Estimated by a model fitted to DFT

ML-estimated r²SCAN+rVV10 run on TiAl(101) on SiC(10−10) (4H structure) (remark: this method failed its lab check) finished: work of separation = 3.25 J/m²
ML-estimated r²SCAN+rVV10 run on tetragonal MoSi2 (001) covered by rutile-type RuO2 (100) finished: work of separation = 3.02 J/m²